Ca₂NbAsO₆ [C2/m] by ML-r²SCAN+U shifted to the HSE06 gap -> n∞ 2.2
IrTaCo₂ [P4/mmm] by ML-r²SCAN -> smallest principal Drude plasma energy ħω_p 4.0 eV
TaTi₈NbS₈ [C2/m] by ML-r²SCAN -> speed of longitudinal sound waves 6.7 km s⁻¹
Rb2Tm2US6 [C2/m] by ML-r²SCAN -> average volume per atom 29 Å³ per atom
La₅Zn₃Cu₄As₄Cl₂O₆ [P4/mmm] by ML-r²SCAN -> 12 component of the elastic stiffness tensor in Voigt notation 56 GPa
CaRh₃Zn₂ [P6/mmm] by ML-r²SCAN -> average volume per atom 17 Å³ per atom
RaDy6Zn6Rh4O10 [P4mm] by ML-r²SCAN -> Young's modulus 148 GPa
Zr2Mn3Si6Ru12 [Pnma] by ML-r²SCAN -> Fermi-level density of states 0.42 per eV per atom